Q: What does ML-DFT-HSE06 give for LiAg3Mg4Zn4Al4O16 (P1)?
A: The estimated band gap is 2.74 eV.

Q: What does ML-evGW0 give for In2AlP3 (Imm2)?
A: The estimated band gap is 2.40 eV.

Task: estimate the ML-DFT-HSE06 result for Pr2ZrS5 (Pnma) (remark: 4f levels left out).
Answer: estimated band gap 1.87 eV

Task: estimate the ML-DFT-HSE06 result for MgB4O7 (Iba2).
Answer: estimated band gap 8.44 eV

Q: What does ML-DFT-HSE06 give for PbLaSn2SiP3S12 (P1)?
A: The estimated band gap is 2.83 eV.

Q: What does ML-DFT-HSE06 give for Cu3LuGaO6 (R3m)?
A: The estimated band gap is 2.40 eV.

Task: estimate the ML-DFT-HSE06 result for Rb4Po3Bi2Pb3O14 (P-1).
Answer: estimated band gap 2.71 eV

Q: What does ML-DD-r2SCANH with spin-orbit coupling give for LiZn2SiB3O9 (P63/m)?
A: The estimated band gap is 8.28 eV.

Task: estimate the ML-DFT-HSE06 result for Sr2P2O7·H2O (P21/c).
Answer: estimated band gap 7.23 eV

Q: What does ML-DFT-HSE06 give for Ba5As3H (P63/mcm)?
A: The estimated band gap is 1.18 eV.

Task: estimate the ML-DFT-HSE06 result for Zn3(LaO3)2 (R-3c).
Answer: estimated band gap 4.27 eV

Q: What does ML-DFT-HSE06 give for HfGe12Si16Sb3 (P21)?
A: The estimated band gap is 0.12 eV.

Task: estimate the ML-DFT-HSE06 result for H8C9 (Pmc21).
Answer: estimated band gap 3.88 eV

Q: What does ML-DFT-HSE06 give for ZnAu2Cl4 (I-42m)?
A: The estimated band gap is 2.05 eV.

Q: What does ML-G0W0 with spin-orbit coupling give for Al2SiSe3 (P-1)?
A: The estimated band gap is 2.13 eV.

Q: What does ML-evGW0 give for CaAl2Ge10O24 (P1)?
A: The estimated band gap is 6.69 eV.